# Machine-learning estimates for real and hypothetical materials (not first-principles results)

1. Zr2SnSrTe2 (P-4m2): ML-hybrid DFT (HSE06) predicted Eg 0.00 eV
2. Ni(UO2)2(PO4)2·12H2O (P-1), H/Ni site exchange, charge: 0: ML-r²SCAN+U formation energy of a pair of neighbouring anti-site defects 1.20 eV
3. thallium in silver at 450 K: ML-DFT (r2SCAN) free energy of grain boundary segregation -0.27 eV
4. Ca3Fe2Si4O14 (Pnma), oxygen vacancy (V_O) diffusion, ion charge: -2, path: the easiest: ML-HSE06 on a learned potential's paths activation energy for migration 0.82 eV
5. BaNi2P2 (C2/c): ML-DFT (r2SCAN) formation energy per atom -0.86 eV atom⁻¹
6. bcc Ta(1 1 0) slab: ML-RPBE adsorption energy of atomic oxygen at the GGA-RPBE level -2.34 eV
7. Co5Ge3O(11-22) slab (P63/mcm): ML-r²SCAN+rVV10 WF 4.71 eV
8. Nb4SnB2As(10-12) slab (P-6m2): ML-DFT (r2SCAN) surface energy per unit area 2.18 J/m^2
9. NiMn2N2 (I4/mmm): ML-DFT (r2SCAN) bulk modulus B 176 GPa
10. LaIr2GeP (F-43m): ML-DFT (r2SCAN) G 44.7 GPa
11. CaLa3Al6Yb2O18(10-10) slab (P321): ML-r²SCAN+U WF 5.92 eV
12. Y3BeCrS7 (P63): ML-DFT (r2SCAN) clamped-ion permittivity ε∞ computed with the r2SCAN functional 7.12